Estimated by a model fitted to DFT

- ThN(100) (Fm-3m) covered by Ir(100) (Fm-3m): ML-estimated r2SCAN+rVV10 work of separation 3.9 J/m²
- P6/mmm AlB2(0001) on Fm-3m InTe(111): ML-estimated r2SCAN+rVV10 work of separation 1.1 J/m²
- Tm(10-10) (P6_3/mmc) covered by IrGe(001) (Pnma): ML-estimated r2SCAN+rVV10 work of separation 4.4 J/m²
- Fm-3m ErAs(100) on Cmcm VB(010): ML-estimated r2SCAN+rVV10 work of separation 2.6 J/m²